Y3InO6 (R-3), (11-20) surface
functional: ML-r2SCAN
surface energy γ: 1.44 J/m2